These calculated values have been blurred a little, so none is exact

zinc-blende CdTe, vacancy of Cd next to a vacancy of Cd; approximate HSE06 (remark: v_Cd–v_Cd can rearrange into a lower defect); -2/-3 thermodynamic level below the CBM -0.34 eV
MgO (Fm-3m), nearest-neighbour configuration of one Ga atom in place of a host Mg atom and one Na atom in place of a host Mg atom; approximate HSE06; E_B (neutral) 5.9 eV
4H-SiC, Si on C's site next to interstitial O; approximate HSE06 (remark: the host may rearrange around Si_C–O_i(+4); Si_C–O_i(+4) may not be converged); energy gain upon Si_C(+1) + O_i(+1) + 2 h⁺ → Si_C–O_i(+4) 3.34 eV
bixbyite Y2O3, O interstitial; approximate HSE06; (0/-2) level measured from the valence band maximum 2.46 eV
wurtzite AlN, germanium on the aluminum site paired with the nitrogen vacancy; approximate HSE06 (remark: Ge_Al–v_N(-4) may not be converged); binding energy (attraction positive) for Ge_Al(-1) + v_N(-2) + e⁻ → Ge_Al–v_N(-4) 3.55 eV
cubic BN, Mn in interstitial configuration [0], unpaired electrons: 1; approximate HSE06 (remark: If the spin changes on the way, to 3 unpaired electrons, the barrier in r2SCAN could be as low as 1.60 eV; If the spin changes on the way, to 3 unpaired electrons, the barrier in HSE06 could be as low as 1.38 eV); migration barrier (in all three dimensions) 1.84 eV
HfO2 (Pca21), N at a site normally held by O directly beside Ta occupying one Hf site; approximate HSE06; +3/+2 charge-state transition energy above the VBM 1.42 eV
germanium, 0 state of the O_Ge–V_Ge complex; approximate HSE06 (remark: At the lowest form or the saddle a carrier is only weakly bound, and spreads over much of the supercell); kinetic barrier to long-range diffusion (in all three dimensions) 1 eV
alpha-Al2O3 (R-3c), La in place of one Al atom; approximate HSE06; +1/0 charge-state transition energy above the VBM 0.52 eV
hexagonal La2O3, Al substituting for La directly beside Zr on the La sublattice; approximate HSE06 (remark: the host may rearrange around Al_La–Zr_La(+2)); defect-pair binding energy for Al_La(+1) + Zr_La(+1) → Al_La–Zr_La(+2) 0.39 eV
monoclinic ZrO2, Sr_Zr substitutional defect next to Al occupying one Zr site; approximate HSE06 (remark: the host may rearrange around Al_Zr–Sr_Zr(0); the host may rearrange around Al_Zr–Sr_Zr(-1)); position of the 0/-1 level above the VBM 0.33 eV
zinc-blende SiGe, B on Si's site next to interstitial H, an ordered alloy; approximate HSE06 (remark: B_Si–H_i(0) can rearrange into a lower defect; B_Si(-1) can rearrange into a lower defect); binding energy (positive if they attract) (B_Si(-1) + H_i(+1) → B_Si–H_i(0)) 1.1 eV
bulk 2H-MoS2, substitutional titanium on the molybdenum sublattice beside selenium at a sulfur site; approximate HSE06; fixed-charge binding energy for Se_S(0) + Ti_Mo(-1) → Se_S–Ti_Mo(-1) 0.07 eV
α-quartz SiO2, one H atom in an interstitial position and the H interstitial on neighbouring sites; approximate HSE06; binding energy (positive if they attract) (between neutral defects) 4.36 eV
In2O3, diffusing Fe interstitials in charge state +2, bixbyite, unpaired electrons: 4; approximate HSE06; migration enthalpy (in all three dimensions) 0.69 eV
HfZrO4, C(i) in the +4 charge state, ordered ferroelectric; approximate r2SCAN; diffusion barrier (along [1 0 0]) 0.82 eV
InP, Si on interstitial sites carrying total charge +2, zinc-blende; approximate r2SCAN; energy barrier for diffusion (excluding formation) (in all three dimensions) 1.16 eV
Sc2O3, N(O) diffusing via V(O) [-1], bixbyite; approximate r2SCAN; migration barrier (in all three dimensions) 2.97 eV
rhombohedral LaAlO3, Co atom at an interstitial site, q = +1; approximate r2SCAN (remark: At the highest saddle the closed shell isn't the lowest electronic state; If the spin changes on the way, to 2 unpaired electrons, the barrier in r2SCAN could be as low as 1.99 eV; If the spin changes on the way, to 2 unpaired electrons, the barrier in HSE06 could be as low as 1.74 eV); migration barrier (along [1 2 -1]) 2.73 eV
wurtzite GaN (P63mc), substitutional As on the N site as a nearest neighbour of the Li_Ga substitutional defect; approximate HSE06 (remark: As_N–Li_Ga can rearrange into a lower defect); -1/-2 transition level relative to the CBM (downward) 1.04 eV
β-Si3N4 (P63/m), B_Si-Ti_Si pair; approximate HSE06; binding energy (positive if they attract) (between neutral defects) 0.07 eV
ZrSiO4 (I41/amd), complex of aluminum on the silicon site and lanthanum on the zirconium site; approximate HSE06; binding energy (attraction positive) for Al_Si(0) + La_Zr(-1) → Al_Si–La_Zr(-1) 0.22 eV
InGaZnO4 (P2/m), fluorine in place of one oxygen atom paired with substitutional nitrogen on the oxygen sublattice, an ordered alloy; approximate HSE06; (+1/0) level measured from the valence band maximum 1.62 eV
hafnon, HfSiO4, Y_Hf-V_O complex; approximate HSE06; binding energy of the neutral pair 3.17 eV
TiO2, substitutional Ta on the Ti sublattice diffusing with a Ti vacancy, q = -3, rutile; approximate r2SCAN; long-range migration barrier (along [0 0 1]) 1.99 eV
fluorite CaF2, As_int(+3); approximate r2SCAN (remark: 3 of the search's elastic bands or relaxations gave no result, which could hide a lower path; r2SCAN's barrier changed by -0.37 eV from the smaller supercell to the larger, so it may not be converged in the cell's size; The lowest form's or the saddle's largest moves, in the smaller cell and then in HSE06, add up to over 0.8 Å, so HSE06's value is less sure); hopping barrier for long-range diffusion (in all three dimensions) 2.36 eV
SnO, interstitially diffusing Au, q = +1, tetragonal; approximate r2SCAN; long-range migration barrier (within the (0 0 1) plane) 0.79 eV
YOF (R-3m), mobile interstitial Ni, q = +2, rhombohedral, unpaired electrons: 2; approximate HSE06 (remark: In r2SCAN the search met a form with two or more host atoms on other elements' sites, 2.5 eV under the path's top); long-range migration barrier (within the (0 0 1) plane) 3.08 eV
wurtzite ZnO, Ag on Zn's site next to a vacancy of O; approximate HSE06; neutral-state association energy 2.34 eV
cassiterite (SnO2), nearest-neighbour configuration of an empty O lattice site and Al substituting for Sn; approximate HSE06 (remark: at or just beyond a band edge in HSE06); +1/0 level relative to the VBM 2.64 eV
silicon, P substituting for Si beside C replacing a Si atom; approximate HSE06; binding energy when E_F lies at the conduction band's bottom 0.3 eV
2H-WS2 (P63/mmc), C atom occupying a S site next to a H interstitial; approximate HSE06; binding energy (Fermi level at the valence band's top) 2.36 eV